compound; space group; case; method; remark; result
Y2TiAl2GeO10; P-1; -; ML-DFT-r2SCAN; -; electronic band gap at the r2SCAN level without SOC 3.65 eV
Fd-3m NdMg2(110) on P63mc AlN(10-10); -; -; ML-r2SCAN+rVV10 with HSE06 band edges; "this method failed a lab check; 4f levels left out"; p-type SBH 3.23 eV
Mg2CaAsN; P4/mmm; -; ML-DFT-r2SCAN; -; in-plane electron effective mass m*_ab 0.160 mₑ
NaCl-type InTe(110)/cubic YH2(111) stack; -; -; ML-r2SCAN+rVV10; -; minimum interfacial distance 2.73 Å
V3Pt12Nb; P4/mmm; -; ML-DFT-r2SCAN; -; reflectance at 633 nm 59.5 %
GaAgMg4; I422; -; ML-DFT-r2SCAN; -; mass per unit volume 3.77 g/cm³
AsTe; Cmc21; -; ML-r2SCAN+rVV10; -; F_vib(200 K) -15.8 meV per atom
thoreaulite (Ta2SnO6); -; tungsten-on-tantalum substitution (W_Ta), in the growth environment that most promotes this defect; ML-r2SCAN with HSE06 band edges; further charges may be stable; formation energy in the -1 charge state with the Fermi level at the valence band maximum 3.06 eV
Ga2MgS2Se2; P1; -; ML-DFT-HSE06; -; estimated direct band gap 3.24 eV
Ge4Ir; R-3m; -; ML-DFT-r2SCAN; -; FM stabilisation energy against the most favourable competing order -1 meV per magnetic atom
FeTlSBr4; C2; -; ML-r2SCAN+rVV10; -; Debye temperature from the mean lattice vibrational frequency 244 K
Sr3NiTi8F40; Cm; -; ML-PBE0; -; net magnetization 0.052 μB per atom